Surrogate-model predictions

Within estimated HSE06, the nearest-neighbour pair of the N interstitial and Al substituting for Si in 4H-SiC (P63mc) is found to have a binding energy (positive if they attract) (Al_Si(0) + N_i(+1) → Al_Si–N_i(+1)) of 1.39 eV. Si-site Zr with an adjacent Si vacancy in charge state -1 in Si (Fd-3m) (diamond-cubic) was studied in surrogate r2SCAN, where its migration barrier equals 1.89 eV. Ge_int [+2] in θ-Al2O3 was studied in estimated HSE06, where its long-range migration barrier equals 0.87 eV. Interstitially diffusing Cr with charge 0 in monoclinic HfO2 was studied in surrogate HSE06, where its migration barrier equals 2.51 eV. Within ML-predicted HSE06, the Zr-on-Ga substitution as a nearest neighbour of the Zn-on-Ga substitution in α-GaN is found to have a binding energy (positive if they attract) (Zn_Ga(-1) + Zr_Ga(+1) → Zn_Ga–Zr_Ga(0)) of 0.57 eV. The -1 state of substitutional Be on the C sublattice diffusing with a C vacancy in C (Fd-3m) (diamond-cubic) was studied in ML-predicted r2SCAN, where its diffusion barrier equals 4.75 eV. Si on Zr moving with a neighbouring V_Zr [-4] in tetragonal ZrO2 was studied in estimated r2SCAN, where its migration barrier equals 3.23 eV.